# Neural-network predictions for possibly hypothetical materials

With ML-r²SCAN+U and HSE06, we obtain for Ca2Mn10Zn7Ge7O36 (C2, No. 5) a static dielectric constant of 12.2.

Calculations on Ca2Zn3Cd3S8 (R3m, No. 160) with ML-r2SCAN yield a static dielectric constant of 8.7.

Calculations on Ga2GeTe (I-42d, No. 122) with ML-r²SCAN and r²SCAN+rVV10 yield a static dielectric constant of 16.4.

With ML-r²SCAN and r²SCAN+rVV10, we obtain for K2Mg3Cl8 (C2/m, No. 12) a static dielectric constant of 5.16.

Calculations on ScFe2O6 (Cm) with ML-r²SCAN+U and HSE06 yield a static dielectric constant of 22.9.

Calculations on SrTe3S6 (Cmc2_1, No. 36) with ML-r2SCAN yield a static dielectric constant of 37.2.

Calculations on SrCaTiO4 (I4mm, No. 107) with ML-HSE06 yield a static dielectric constant of 78.

Calculations on Al2VO3(PO4) (Cm) with ML-r²SCAN+U and HSE06 yield a static dielectric constant of 8.4.

With ML-r²SCAN and r²SCAN+rVV10, we obtain for ZnIr2S4 (C2/m, No. 12) a static dielectric constant of 22.5.

With ML-r2SCAN, we obtain for Rb3Ca2H4F3 (Immm, No. 71) a static dielectric constant of 7.7.

With ML-r²SCANh, we obtain for Ag6Se2S (C2/c, No. 15) a static dielectric constant of 14.4.

Calculations on MnFe(PO4)2 (Pmn21) with ML-r²SCAN+U and HSE06 yield a static dielectric constant of 9.4.

Calculations on ZnCd2O3 (R-3m, No. 166) with ML-r2SCAN yield a static dielectric constant of 21.6.

With ML-r2SCAN, we obtain for cubic perovskite RbCaH3 a static dielectric constant of 8.8.

Calculations on Sr2Fe2Hg2Se4SO (Pmmn, No. 59) with ML-r²SCAN and HSE06 yield a static dielectric constant of 17.5.

Calculations on SrI2·6H2O (P321) with ML-r2SCAN yield a static dielectric constant of 7.2.

Calculations on SrCa2MoO6 (P-1) with ML-r2SCAN yield a static dielectric constant of 17.9.

Calculations on MgBe8Se7S2 (C222, No. 21) with ML-r2SCAN yield a static dielectric constant of 7.6.

With ML-r²SCAN and HSE06, we obtain for KBa3CrSe5 (P1, No. 1) a static dielectric constant of 11.5.

With ML-r²SCAN and r²SCAN+rVV10, we obtain for Sr20Sb3As5P2O5 (R-3m, No. 166) a static dielectric constant of 18.6.

Calculations on AgB2PO6 (C2/c, No. 15) with ML-r2SCAN yield a static dielectric constant of 6.03.

With ML-r²SCAN+U and HSE06, we obtain for infinite-layer CaFeO2 (P4/mmm, No. 123) a static dielectric constant of 17.2.

With ML-HSE06, we obtain for Mg3Be2S2N2 (R-3m, No. 166) a static dielectric constant of 13.1.

With ML-r²SCAN and r²SCAN+rVV10, we obtain for Cd2Al2S5 (R3m, No. 160) a static dielectric constant of 9.7.